Properties predicted by machine learning for real and hypothetical materials (not calculations)

| Compound | Symmetry | Method | Effective mass of electrons [m0] |
|---|---|---|---|
| monoclinic TaC10N2H10Br4 | #12 | ML-r2SCAN+rVV10 | 6.5 |